Machine-learning estimates, not calculations

Pnnm CuSe2(010) on I-42m Cu2ZnSiTe4(110) | estimated r²SCAN+rVV10 (remark: this method failed a lab check: work of separation) | work of separation (WoS) 0.38 J/m^2
film of IrO2(101) on PrHg(111) | estimated r²SCAN+rVV10 | work of separation (WoS) 4.08 J/m^2
Mg(0001) on YF3(001) (β-YF3 structure) | estimated r²SCAN+rVV10 (remark: this method failed a lab check: a work of adhesion's change between two substrates) | interfacial cleavage energy 0.67 J/m^2
film of Pd3Te2(010) on PdGe(011) | estimated r²SCAN+rVV10 | work of separation (WoS) 1.92 J/m^2
film of TaN(10-11) [P-6m2] on ZrMo2(100) | estimated r²SCAN+rVV10 | work of separation (WoS) 4.29 J/m^2
film of NbRu(101) on TaAs2(10-1) | estimated r²SCAN+rVV10 | work of separation (WoS) 2.61 J/m^2
film of GeS(001) on RbLuSe2(0001) | estimated r²SCAN+rVV10 | work of separation (WoS) 0.34 J/m^2
film of Fe4N(111) on V5Si3(101) | estimated r²SCAN+rVV10 | work of separation (WoS) 5 J/m^2
film of Ag(111) on cubic C(110) | estimated r²SCAN+rVV10 (remark: this method failed a lab check: work of separation) | work of separation (WoS) 1.65 J/m^2
film of CrB4(100) on Pd3Sn(100) | estimated r²SCAN+rVV10 | work of separation (WoS) 4.24 J/m^2
film of Mo3Ge(111) on Pd3P2S8(0001) | estimated r²SCAN+rVV10 (remark: this method failed a lab check: work of separation) | work of separation (WoS) 2.49 J/m^2
P6/mmm TiB2(0001) on Pm-3m ThRh3(111) | estimated r²SCAN+rVV10 | work of separation (WoS) 5.5 J/m^2